SiGe channel with an amorphous Ga0.8Ti0.2O1.16N0.29 dielectric by ML-r²SCAN with hybrid band edges (remark: a learned potential made the glass; this method failed a lab check) => conduction band offset (insulator minus the semiconductor) 0.30 eV
4H-SiC channel with an amorphous Si0.7Lu0.3O1.13P0.48 dielectric by ML-r²SCAN with hybrid band edges (remark: a learned potential made the glass; this method failed a lab check) => conduction band offset (insulator minus the semiconductor) 1.73 eV
GaN channel with an amorphous Ga0.7Nb0.3O1.8 dielectric by ML-r²SCAN with hybrid band edges (remark: a learned potential made the glass; this method failed a lab check) => conduction band offset (insulator minus the semiconductor) 1.16 eV
Si channel with an amorphous Zr0.8Mg0.2O1.8 dielectric by ML-r²SCAN with hybrid band edges (remark: a learned potential made the glass; this method failed a lab check) => conduction band offset (insulator minus the semiconductor) 1.29 eV
SiGe channel with an amorphous Ta0.6Al0.4O2.1 dielectric by ML-r²SCAN with hybrid band edges (remark: a learned potential made the glass; this method failed a lab check) => conduction band offset (insulator minus the semiconductor) 1.31 eV
amorphous La0.7Si0.3O1.65 on GaSb by ML-r²SCAN with hybrid band edges (remark: a learned potential made the glass; this method failed a lab check) => conduction band offset (insulator minus the semiconductor) 2.75 eV
amorphous Nb0.8Ta0.2O2.5 on GaN by ML-r²SCAN with hybrid band edges (remark: a learned potential made the glass; this method failed a lab check) => conduction band offset (insulator minus the semiconductor) 0.80 eV
Ge channel with an amorphous Zr0.9Nb0.1O1.49N0.37 dielectric by ML-r²SCAN with hybrid band edges (remark: a learned potential made the glass; this method failed a lab check) => conduction band offset (insulator minus the semiconductor) 1.40 eV
amorphous P0.9Hf0.1O2.45 on Si3Ge by ML-r²SCAN with hybrid band edges (remark: a learned potential made the glass; this method failed a lab check) => conduction band offset (insulator minus the semiconductor) 3.96 eV
1L MoTe2 channel with an amorphous Sc2Si2O7 dielectric by ML-r²SCAN with hybrid band edges (remark: a learned potential made the glass; this method failed a lab check) => conduction band offset (insulator minus the semiconductor) 2.00 eV
amorphous Al0.7La0.3O1.5 on GaAs by ML-r²SCAN with hybrid band edges (remark: a learned potential made the glass; this method failed a lab check) => conduction band offset (insulator minus the semiconductor) 2.28 eV
amorphous Ti0.6Zn0.4O1.6 on SiGe by ML-r²SCAN with hybrid band edges (remark: a learned potential made the glass; this method failed a lab check) => conduction band offset (insulator minus the semiconductor) 0.84 eV
4H-SiC channel with an amorphous Al0.5Zn0.5O0.76N0.33 dielectric by ML-r²SCAN with hybrid band edges (remark: a learned potential made the glass; this method failed a lab check) => conduction band offset (insulator minus the semiconductor) -0.66 eV
InGaP2 channel with an amorphous Ti0.7Hf0.3O2 dielectric by ML-r²SCAN with hybrid band edges (remark: a learned potential made the glass; this method failed a lab check) => conduction band offset (insulator minus the semiconductor) 0.83 eV
amorphous Ga0.6Al0.4O1.5 on Ge by ML-r²SCAN with hybrid band edges (remark: a learned potential made the glass; this method failed a lab check) => conduction band offset (insulator minus the semiconductor) 1.02 eV
1L WS2 channel with an amorphous Ba0.9Zr0.1O1.1 dielectric by ML-r²SCAN with hybrid band edges (remark: a learned potential made the glass; this method failed a lab check) => conduction band offset (insulator minus the semiconductor) 2.68 eV